Estimates, from a fitted model

For each compound: ML-estimated optical dielectric constant; ML-estimated compression modulus [GPa]; ML-estimated Debye temperature θ_D [K]
Sn0.6877Ge0.2947Te 34.9, 34, 181
MnSn4H6S6 6.0, 22, 205
Cu5Sn4H2O14 4.06, 120, 426
Sr0.3La0.7FeO3 5.5, 160, 477
NaAsGeO5 3.05, 90, 482
Pb3ZnNb1.99Ni0.01O9 5.9, 110, 312
Cd2NiGeO5 3.99, 140, 383
Na2YAl4AsO11 2.61, 90, 537
Ni2SeO4 4.11, 120, 461
Pr26W10O69 4.47, 130, 378
KCePd2Se6 9.4, 32, 180
Fe2.692In0.3O4 (Fd-3m, no. 227) 5.7, 180, 514